Formula, Functional, n-type barrier height [eV]
SiO2(111) (α-cristobalite structure)–V(110) interface, ML-r2SCAN+rVV10 with HSE06 band edges, 3.70
Ag(001) on YF3(111) (β-YF3 structure), ML-r2SCAN+rVV10 with HSE06 band edges, 4.05
Sn-terminated CaSnO3(010) (orthorhombic perovskite type)–Ga(010) interface, ML-r2SCAN+rVV10 with HSE06 band edges, 1.04
LaPO4(010) (monazite type)–Re(0001) interface, ML-r2SCAN+rVV10 with HSE06 band edges, 3.40
Mo(110) on Y2Si2O7(111) (thortveitite structure), ML-r2SCAN+rVV10 with HSE06 band edges, 2.01
Ta2O5(111) (B-type pentoxide type)–W(110) interface, ML-r2SCAN+rVV10 with HSE06 band edges, 0.89
SrMoO4(112) (scheelite type)–Ni(111) interface, ML-r2SCAN+rVV10 with HSE06 band edges, 1.06
Pd(111) on LiNbO3(11−20) (lithium niobate structure), ML-r2SCAN+rVV10 with HSE06 band edges, 1.40
Os(0001) on SrMoO4(001) (scheelite structure), ML-r2SCAN+rVV10 with HSE06 band edges, 1.17
NaTaO3(001) (orthorhombic perovskite type)–TiAl(101) interface, ML-r2SCAN+rVV10 with HSE06 band edges, -0.04
Sr2TiO4(001) (K2NiF4 type)–RuAl(110) interface, ML-r2SCAN+rVV10 with HSE06 band edges, 0.45
Ta3N5(110) (pseudobrookite type)–Co(0001) interface, ML-r2SCAN+rVV10 with HSE06 band edges, 0.41
PbF2(111) (fluorite type)–TiAl(101) interface, ML-r2SCAN+rVV10 with HSE06 band edges, 1.94
Sr2TiO4(001) (K2NiF4 type)–Cd(0001) interface, ML-r2SCAN+rVV10 with HSE06 band edges, 0.87
C(110) (diamond structure)–Pt(001) interface, ML-r2SCAN+rVV10 with HSE06 band edges, 3.99
LaInO3(010) (orthorhombic perovskite type)–TiN(001) interface, ML-r2SCAN+rVV10 with HSE06 band edges, 1.00
Ta(110) on SrO(001) (rock salt structure), ML-r2SCAN+rVV10 with HSE06 band edges, 0.60
CdF2(110) (fluorite type)–Ca(001) interface, ML-r2SCAN+rVV10 with HSE06 band edges, -0.17
Na2O(110) (antifluorite type)–Cu(001) interface, ML-r2SCAN+rVV10 with HSE06 band edges, 0.82
Ta3N5(011) (pseudobrookite type)–Rh(111) interface, ML-r2SCAN+rVV10 with HSE06 band edges, 0.47
ZnO(11−20) (wurtzite type)–Pb(001) interface, ML-r2SCAN+rVV10 with HSE06 band edges, -0.06
Al(001) on MgCO3(10−14) (calcite structure), ML-r2SCAN+rVV10 with HSE06 band edges, 2.24
LaAlO3(10−10) (rhombohedral perovskite type)–Bi(0001) interface, ML-r2SCAN+rVV10 with HSE06 band edges, 2.05
BiOCl(001) (matlockite type)–TiAl(101) interface, ML-r2SCAN+rVV10 with HSE06 band edges, -0.19